Approximate values: calculated results with some random noise added.

Method: approximate r2SCAN+rVV10 with HSE06 band edges; property: VBO (film relative to the substrate); structure: P-421m BaSe3(100) on P63/mmc CaIn2P2(0001); value: -2.2 eV.
[approximate r2SCAN+rVV10 with HSE06 band edges] The VBO (film relative to the substrate) for P4/ncc Sr₃SiO₅ (110)/P6₃/mmc MoS₂ (0001) is -0.16 eV.
For Fddd Sc₂Te₃ (001)/Im-3 IrP₃ (110), we find the approximate r2SCAN+rVV10 with HSE06 band edges VBO (film relative to the substrate) to be -0.01 eV.
This section concerns P-3m1 BaMg₂Bi₂ (0001)/F-43m AlSb (110), whose VBO (film relative to the substrate) in approximate r2SCAN+rVV10 with HSE06 band edges is about 0.45 eV.
Here the VBO (film relative to the substrate) for Fm-3m PbS(100) on Cmcm InI(010) is given by approximate r2SCAN+rVV10 with HSE06 band edges as 0.21 eV.
The VBO (film relative to the substrate) for I4/mcm Ba₃SiO₅ (110)/P-4m2 InGaSb₂ (100) [zincblende (110)], according to approximate r2SCAN+rVV10 with HSE06 band edges, is about -2.4 eV.
